Neural-network predictions for possibly hypothetical materials (not simulated directly):

compound; symmetry; case; theory; surface energy [J m-2]
Pt₂Mg; No. 71; (015) facet; ML-r²SCAN+rVV10; 1.84